Values estimated by a neural network (not calculations).

W (Im-3m), dilute Ag solute | ML-r2SCAN | dissolution energy from the elemental solute 2.68 eV
Ti (P63/mmc), dilute Sb solute | ML-r2SCAN | dissolution energy from the elemental solute -1.33 eV
Cr (Im-3m), dilute Al solute | ML-r2SCAN | dissolution energy from the elemental solute -0.40 eV
Ru (P63/mmc), dilute Mg impurity | ML-r2SCAN | dissolution energy from the elemental solute 0.97 eV
Ag (P63/mmc), dilute Au impurity | ML-r2SCAN | dissolution energy from the elemental solute -0.05 eV
In (I4/mmm), dilute Cu solute | ML-r2SCAN | dissolution energy from the elemental solute 0.77 eV